Please note that all values here are machine-learned estimates of the indicated method's results, not actual calculations or measurements. Some random noise has been added.

Estimated binding energy (positive if they attract) (between neutral defects) for a chromium-for-magnesium substitution neighboring the magnesium vacancy (Cr(Mg)–V(Mg)) in MgO (ML-predicted HSE): 4.8 eV.
At the ML-predicted HSE level, the pairing energy (energy cost of separating the pair) for neutral defects for an O vacancy paired with a N substitutional on O in ordered Hf0.5Zr0.5O2 (Pc, an ordered alloy) is about 3.1 eV.
Note that the ML-predicted HSE E_b for neutral defects (energy cost of separating the pair) for a Mn atom occupying a Ga lattice site adjacent to Au in an interstitial position in GaP (gallium monophosphide) is about 0.74 eV.
At the ML-predicted HSE level, the complex binding energy (neutral pair from neutral constituents, positive means attraction) for the complex formed by a Mn interstitial and a Li interstitial in cubic Sc2O3 is about 0.4 eV.
The binding energy (positive if they attract) (between neutral defects) for a vacancy of Zr next to Cr on Zr's site in ZrSiO4 (I41/amd), according to ML-predicted HSE, is 2.02 eV.
Note that the ML-predicted HSE binding energy (positive if they attract) (between neutral defects) for Cl on Se's site next to interstitial O in zinc-blende ZnSe (F-43m) is about 2.2 eV.
The ML-predicted HSE result for the binding energy (positive if they attract) (between neutral defects) of the complex formed by O on the N site and H on the N site in h-BN is about 4.3 eV.
Within ML-predicted HSE, the binding energy (positive if they attract) (between neutral defects) for the platinum-boron pair (Pt_{In}–B_{i}) in Ga1 In1 O4 Zn1 (No. 10, ordered mixed crystal) comes to 1.18 eV.
The ML-predicted HSE result for the binding energy E_b (energy cost of separating the pair) for neutral defects of the Te–Nb complex (Te_{P}–Nbᵢ) in gallium phosphide is 0.1 eV.
The ML-predicted HSE pairing energy for neutral defects (positive = bound) for a defect pair of substitutional nitrogen on the oxygen site and substitutional selenium on the oxygen site (NO–SeO) in baddeleyite (ZrO2) is -0.03 eV.
The pairing energy for neutral defects (positive = bound) for the (Zn_Y–Se_O) defect complex in C-type Y2O3, according to ML-predicted HSE, is 1.6 eV.
The ML-predicted HSE value of the binding energy (positive if they attract) (between neutral defects) for a nearest-neighbor Zr_i–Hf_i pair in rhombohedral perovskite LaAlO3 is about 1.5 eV.
Our ML-predicted HSE estimate of the binding energy (positive if they attract) (between neutral defects) for the Mn–Ru complex (Mn_Ga–Ruᵢ) in CuAu-I ordered In₀.₅Ga₀.₅As (modeled as an ordered alloy) is 1.6 eV.
In ML-predicted HSE, the neutral-pair binding energy (positive when the pair is more stable than its separate neutral parts) associated with substitutional scandium on the Te site with a single platinum adatom as its nearest neighbour in 1L-MoTe2 is 2.02 eV.
System: S on O's site next to Te on O's site in rutile TiO2 (P42/mnm); functional: ML-predicted HSE; Eb (neutral pair from neutral constituents, energy cost of separating the pair): about 0.4 eV.
Within the ML-predicted HSE approximation, the pair binding energy (neutral defects, energy cost of separating the pair) for the complex formed by interstitial Li and interstitial Mn in 3C-silicon carbide takes the value about 0.9 eV.
